Machine-learning estimates

With ML-r²SCAN, we obtain for Cs2Rb2TeO5 in P42/mnm an elastic constant (C11) of 60 GPa.